Estimated by a model fitted to DFT

According to ML-r2SCAN+rVV10, bcc W(110) on top of rhombohedral Pt2Te3(0001) has a work of separation of 1.99 J m-2.

According to ML-r2SCAN+rVV10, hexagonal Zr(0001) on top of tetragonal Nb3B2(111) has a work of separation of 4.43 J m-2.

At the ML-r2SCAN+rVV10 level, orthorhombic NiSi(111) on top of orthorhombic V3B4(001) shows a work of separation of 4.55 J m-2.

According to ML-r2SCAN+rVV10, Cc Ga2Se3(010) on R3c BiAlO3(11-20) has a work of separation of 1.22 J m-2.